Calculated results with some random noise added

α-Al2O3 (space group R-3c), C on the Al sublattice with a vacancy on the Al sublattice as its nearest neighbour by approximate HSE06 (remark: C_Al–v_Al(-4) may not be converged; v_Al can rearrange into a lower defect) → reaction energy gain for C_Al(-1) + v_Al(-3) → C_Al–v_Al(-4) -0.43 eV
beta-Ga2O3, beryllium atom occupying a gallium site next to a V_O vacancy by approximate HSE06 → energy lowering upon pairing, Be_Ga(-1) + v_O(0) → Be_Ga–v_O(-1) -0.23 eV
monoclinic ZrO2 (space group P21/c), F_O-Ge_Zr pair by approximate HSE06 → binding energy (positive if they attract) (Fermi level at mid-gap) -0.14 eV
monoclinic HfO2, nearest-neighbor pair of a S_O substitution and C substituting for O by approximate HSE06 (remark: a level of C_O–S_O may be missing) → pair binding energy (C_O(+1) + S_O(0) → C_O–S_O(+1)) 1.66 eV
4H-SiC, nearest-neighbour configuration of O substituting for C and substitutional Ti on the Si site by approximate HSE06 → pair binding energy (O_C(0) + Ti_Si(-1) → O_C–Ti_Si(-1)) 1.76 eV
wurtzite GaN (space group P63mc), Al on Ga's site next to interstitial H by approximate HSE06 → binding energy (positive if they attract) (Al_Ga(0) + H_i(-1) → Al_Ga–H_i(-1)) -0.03 eV
zinc-blende GaAs, complex of N in place of one As atom and a S atom occupying an As site by approximate HSE06 → binding energy with pair and constituents neutral -0.33 eV
bulk 2H-WSe2, complex of a vacant W site and the N-on-Se substitution at nearest-neighbour separation by approximate HSE06 (remark: N_Se–v_W(0) is lower with its parts further apart) → binding energy for all-neutral constituents -0.2 eV
diamond cubic Si (space group Fd-3m), Sb_Si-C_i complex by approximate HSE06 → pair binding energy (Sb_Si(+1) + C_i(0) → Sb_Si–C_i(+1)) 0.34 eV
zircon-type HfSiO4, Ti_Hf-V_Si pair by approximate HSE06 (remark: Ti_Hf–v_Si(0) can rearrange into a lower defect; the host may rearrange around Ti_Hf–v_Si(0); Ti_Hf–v_Si can rearrange into a lower defect; v_Si(0) can rearrange into a lower defect; v_Si can rearrange into a lower defect) → neutral-state association energy -0.41 eV
low quartz (SiO2), Zr occupying one Si site and Hf on the Si sublattice on neighbouring sites by approximate HSE06 → binding energy with the Fermi level at the valence band's top 0.38 eV
wurtzite AlN, Ga on the Al sublattice directly beside Be occupying one Al site by approximate HSE06 → binding energy evaluated at the conduction band's bottom 0.08 eV
CuAu-I ordered InGaAs2 (space group P-4m2), C atom occupying an As site paired with a Zn atom occupying a Ga site, an ordered alloy by approximate HSE06 → energy lowering upon pairing, C_As(-1) + Zn_Ga(-1) → C_As–Zn_Ga(-2) -0.32 eV
periclase (MgO), complex of substitutional Al on the Mg sublattice and a F_O substitution by approximate HSE06 → binding energy (positive if they attract) (Al_Mg(+1) + F_O(+1) + 2 e⁻ → Al_Mg–F_O(0)) 0.74 eV
wurtzite ZnO, nearest-neighbor pair of a magnesium atom occupying a zinc site and substitutional lithium on the zinc sublattice by approximate HSE06 (remark: Li_Zn probably holds its hole too weakly here) → pair binding energy (Li_Zn(-1) + Mg_Zn(0) → Li_Zn–Mg_Zn(-1)) 0.03 eV
hexagonal La2O3 (space group P-3m1), F on O's site next to Si on La's site by approximate HSE06 (remark: a level of F_O(0) may be missing) → binding energy of the neutral pair 0.95 eV
rhombohedral LaAlO3, vacant O site next to a V_O vacancy by approximate HSE06 → fixed-charge binding energy for v_O(0) + v_O(+1) → v_O–v_O(+1) -0.04 eV
β-Si3N4, interstitial H next to interstitial H by approximate HSE06 → energy gain upon H_i(+1) + H_i(+1) → H_i–H_i(+2) -0.77 eV